Estimates from a network trained on simulations for materials that may not exist (not simulated directly).

Ca3Al2O6 (I4/mmm) was studied in ML-r2SCAN, where its average lattice thermal conductivity κ_L at room temperature without isotope scattering (Boltzmann transport equation, r2SCAN) equals 7.1 W/(m K).
AlCr₃FeS₈ (R3m) (at 300 K) was studied in ML-r2SCAN, where its phonon thermal conductivity of the isotopically pure crystal equals 9.0 W/(m K).
Within ML-r2SCAN, AlGaLi₂S₄ (I4̄) (temperature: 300) is found to have an average lattice thermal conductivity κ_L at room temperature without isotope scattering (Boltzmann transport equation, r2SCAN) of 15.1 W/(m K).
At₅Na₂Np₃O₅ (R3) (at 300 K) was studied in ML-r²SCAN+U, where its phonon thermal conductivity of the isotopically pure crystal equals 1.32 W/(m K).
AgO₈ScSe₂ (R3m) (at 300 K) was studied in ML-r2SCAN, where its phonon thermal conductivity of the isotopically pure crystal equals 0.88 W/(m K).
Within ML-r²SCAN+rVV10, Li9Ge3Se2S4 (P2/m) is found to have an average lattice thermal conductivity κ_L at room temperature without isotope scattering (Boltzmann transport equation, r2SCAN) of 2.37 W/(m K).
As₄CuGaSi₂ (I4̄2m) (temperature: 300) was studied in ML-r2SCAN, where its average lattice thermal conductivity κ_L at room temperature without isotope scattering (Boltzmann transport equation, r2SCAN) equals 30.9 W/(m K).
Within ML-r2SCAN, As₄Ga₃K₃ (Pnna) (at 300 K) is found to have a phonon thermal conductivity of the isotopically pure crystal of 1.41 W/(m K).
Within ML-r²SCAN+U, F₅MgMn (C2/c) (at 300 K) is found to have a phonon thermal conductivity of the isotopically pure crystal of 3.20 W/(m K).
Within ML-r2SCAN, Li₂MoO₆Te (P2₁/c) (at 300 K) is found to have a phonon thermal conductivity of the isotopically pure crystal of 2.04 W/(m K).
Within ML-r²SCAN+rVV10, Mg₇Sb₂Sn₂ (P1̄) (at 300 K) is found to have a phonon thermal conductivity of the isotopically pure crystal of 1.28 W/(m K).
Within ML-r2SCAN, GdGeLuO₅ (Pna2₁) (at 300 K) is found to have a phonon thermal conductivity of the isotopically pure crystal of 4.3 W/(m K).
Al₅Ga₂N₇ (P3₁) (temperature: 300) was studied in ML-r2SCAN, where its average lattice thermal conductivity κ_L at room temperature without isotope scattering (Boltzmann transport equation, r2SCAN) equals 108 W/(m K).
Within ML-r2SCAN, LaMg3N3 (P63/mmc) (at 300 K) is found to have a phonon thermal conductivity of the isotopically pure crystal of 5.5 W/(m K).
CuGeHgLiTe₄ (I4̄) (temperature: 300) was studied in ML-r2SCAN, where its average lattice thermal conductivity κ_L at room temperature without isotope scattering (Boltzmann transport equation, r2SCAN) equals 1.73 W/(m K).
Within ML-r2SCAN, FK₂O₁₀ScSi₄ (I4/m) (at 300 K) is found to have a phonon thermal conductivity of the isotopically pure crystal of 1.72 W/(m K).
Within ML-r²SCAN+rVV10, As₄Ga₄HgS (R3m) is found to have an average lattice thermal conductivity κ_L at room temperature without isotope scattering (Boltzmann transport equation, r2SCAN) of 5.4 W/(m K).
Within ML-r²SCAN+rVV10, GaS₁₆SbV₈Y₄ (P1̄) is found to have an average lattice thermal conductivity κ_L at room temperature without isotope scattering (Boltzmann transport equation, r2SCAN) of 1.42 W/(m K).
Bi₄Cs₂Dy₂Se₆Sr₃Te₇ (P2) (at 300 K) was studied in ML-r2SCAN, where its phonon thermal conductivity of the isotopically pure crystal equals 0.86 W/(m K).
Cs2TlBi (Pc) (at 300 K) was studied in ML-r²SCAN+rVV10, where its phonon thermal conductivity of the isotopically pure crystal equals 0.255 W/(m K).
Within ML-r2SCAN, Pt₄S₃Se (I4̄2m) is found to have an average lattice thermal conductivity κ_L at room temperature without isotope scattering (Boltzmann transport equation, r2SCAN) of 46 W/(m K).
triple perovskite barium cobalt niobate (at 300 K) was studied in ML-r²SCAN+U, where its phonon thermal conductivity of the isotopically pure crystal equals 4.8 W/(m K).
Within ML-r²SCAN+rVV10, CsLa2CuTeS3 (Cmcm) is found to have an average lattice thermal conductivity κ_L at room temperature without isotope scattering (Boltzmann transport equation, r2SCAN) of 1.84 W/(m K).
Within ML-r2SCAN, AlGa₉HfPt₈Ta₈ (P31m) (temperature: 300) is found to have an average lattice thermal conductivity κ_L at room temperature without isotope scattering (Boltzmann transport equation, r2SCAN) of 20.0 W/(m K).